{"formula": "Y₂SnS₅", "sg": "Pnma", "xc": "ML-r2SCAN", "hydrostatic bulk modulus [GPa]": 82}
{"formula": "PdPtSi", "sg": "P2/m", "xc": "ML-r2SCAN", "states at the Fermi level [per eV per atom]": 0.167}